Output of a DFT surrogate for real and hypothetical materials (not calculations)

At the ML-DFT (r2SCAN) level, tetragonal Ba<sub>2</sub>Si<sub>3</sub>O<sub>8</sub> in I-42d shows an elastic constant (C12) of 49 GPa.

At the ML-DFT (r2SCAN) level, cubic Ta<sub>8</sub>SiS in Fm-3m shows a density of 14.7 g/cm³.

At the ML-r²SCAN+U level, monoclinic Na<sub>3</sub>Co<sub>2</sub>MnO<sub>6</sub> in C2/m shows a formation energy with spin-orbit coupling of -1.76 eV/atom.

At the ML-r²SCAN+U and HSE06 level, Ga1 Mn2 O22 Ru3 Sr5 Y1 in Cc shows a largest longitudinal g of 15 mV m/N.

At the ML-r²SCAN with HSE06 band edges level, ErSb on In2AsP(110) (remark: this method failed a lab check; 4f levels left out) shows a hole barrier of 0.86 eV.

At the ML-DFT (r2SCAN) level, hexagonal Ti<sub>2</sub>MnGe<sub>3</sub> in P6<sub>3</sub>/mmc shows a Curie Weiss temperature of 199 K.

At the ML-DFT (r2SCAN) level, ZrTa2C3 in C2/c shows a reflectance (650 nm) of 53.7 %.

According to ML-DFT (r2SCAN), orthorhombic Mn<sub>2</sub>SnOS<sub>2</sub> in Imm2 has a volume of 18.9 Å³/atom.